Compound & Space group & Functional & ρ$_{0}$ × λ [×10⁻¹⁶ Ω m²] \\
\hline
Hf3Cu3Os2Au2 & C2/m & ML-r2SCAN meta-GGA & 20.0 \\